Formula; Symmetry; System; Method; Remark; Result
bismuth orthophosphate; I4₁/a, #88; Pᵢ defect; ML-r2SCAN with HSE06 band edges; further charges may be stable; trap level Et − Ev (+/0) 3.57 eV
La(111) on W-ended WC(0001) (tungsten carbide structure); -; -; ML-r2SCAN+rVV10; this method failed a lab check; W_sep 2.95 J/m2
Ag₂BaGeS₄; Cm, #8; (112̄) surface; ML-r2SCAN+rVV10; -; ionization potential 5.18 eV
Rb2Mg2ZrSe4; C2/m; -; ML-r2SCAN+rVV10; -; K0 33.9 GPa
LaNi3C; Pm-3m; -; ML-r2SCAN meta-GGA; -; intrinsic resistivity at 300 K 52 μΩ-cm
LaCaNS; R3m, #160; neutral V_{N} defect, N-rich limit; ML-r2SCAN meta-GGA; -; E_form 3.60 eV
Cs2RuF6; I4/mmm; -; ML-r2SCAN meta-GGA; -; high-frequency dielectric constant ε∞ (r2SCAN) 2.42
amorphous Fe–Mo–B alloy (65 at.% Fe, 5 at.% Mo and 30 at.% B); -; -; ML-r2SCAN meta-GGA; a learned potential made the glass; E_form 0.00 eV/atom
AgErTe₂; P4̄2₁m, #113; (001) surface; ML-r2SCAN meta-GGA; -; E_surf 0.38 J/m2
AlCo3; I4/mmm; (112) surface; ML-r2SCAN meta-GGA; -; E_surf 2.14 J/m2
As-doped Cu at 500 K; -; -; ML-r2SCAN meta-GGA; -; grain boundary segregation free energy -0.62 eV
Ru₆Ti₂Sc₂YI₄; P4₂/mnm, #136; -; ML-r2SCAN meta-GGA; -; K0 56 GPa
a-SiGeAlOx (Si:Ge:Al = 56:24:20); -; -; ML-r2SCAN+rVV10; a learned potential made the glass; dens. 2.68 g/cm3
CuLi₂Sb; Cmcm, #63; (010) surface; ML-DFT (PBEsol); -; E_vac − EF 3.14 eV
In3AsTe3; Cm; interstitial In; ML-r2SCAN with HSE06 band edges; further charges may be stable; trap level Et − Ev (+/0) 0.53 eV
Al₃Li₄NaP₂S₄; P6̄2c, #190; -; ML-r2SCAN+rVV10; without LO-TO splitting; highest Γ-point phonon frequency 552 cm-1